# Values estimated by a neural network for materials that may not exist (not simulated directly)

## NbH₂/GaN (000-1) interface
ML-DFT (r2SCAN) results
specific interface energy γi: -0.10 J m⁻²

## MoSi₂/CdZnTe₂ (110) interface
ML-DFT (r2SCAN) results
specific interface energy γi: 1.95 J m⁻²

## Sn₄As₃/CdS (0001) interface
ML-DFT (r2SCAN) results
specific interface energy γi: 0.34 J m⁻²

## TiPt₈/Ga₂AsSb (110) interface
ML-DFT (r2SCAN) results
specific interface energy γi: -0.12 J m⁻²

## ZrIr₃/Si (001) interface, with segregated Sb
ML-DFT (r2SCAN) results
specific interface energy γi: -0.04 J m⁻²

## Ta₂AlC/InAs (110) interface
ML-DFT (r2SCAN) results
specific interface energy γi: 0.62 J m⁻²

## LuSi/GaN (10-10) interface
ML-DFT (r2SCAN) results
specific interface energy γi: 0.72 J m⁻²

## Ta₂Ni/ZnO (0001) interface
ML-DFT (r2SCAN) results
specific interface energy γi: -1.97 J m⁻²

## CuAl on Si(111)
ML-DFT (r2SCAN) results
specific interface energy γi: 1.02 J m⁻²

## Ni3Ge on SiGe(001)
ML-DFT (r2SCAN) results
specific interface energy γi: 0.61 J m⁻²

## TiAl2 on InAlAs2(001)
ML-DFT (r2SCAN) results
specific interface energy γi: 0.86 J m⁻²

## Ag₃Sb/GaAs (001) interface
ML-DFT (r2SCAN) results
specific interface energy γi: 0.65 J m⁻²

## Sc₅Sn₃/β-Ga₂O₃ (100) interface
ML-DFT (r2SCAN) results
specific interface energy γi: -4.30 J m⁻²

## Yb₃Ge₅/ZnO (10-10) interface
ML-DFT (r2SCAN) results
specific interface energy γi: -1.63 J m⁻²

## CaAg/ZnS (001) interface
ML-DFT (r2SCAN) results
specific interface energy γi: -2.16 J m⁻²

## Sc5Si3 on Si(001), with segregated Al
ML-DFT (r2SCAN) results
specific interface energy γi: 0.75 J m⁻²